Surrogate-model predictions

ML-predicted HSE06 gives a nearest-neighbor pair of Cl in place of one Si atom and B at a C site in 4H-SiC (P63mc) (remark: shallow levels aren't counted) a +1/0 thermodynamic level (from VBM) of 1.88 eV.
surrogate HSE06 gives F hopping via vacancies in Si (Fd-3m) (diamond-cubic, on Si's site, paired with a vacancy of Si, charge +1) a migration barrier of 3 eV.
ML-HSE06 predicts that Fe on the Al sublattice next to Te substituting for O in alpha-Al2O3 has a pair binding energy for a Fermi level at mid-gap of 0.9 eV.
surrogate HSE06 gives tellurium in place of one germanium atom next to an extra, interstitial lithium atom in Ge-I a stabilization energy of the pair in Te_Ge(+2) + Li_i(+1) + 2 e⁻ → Te_Ge–Li_i(+1) of 0.06 eV.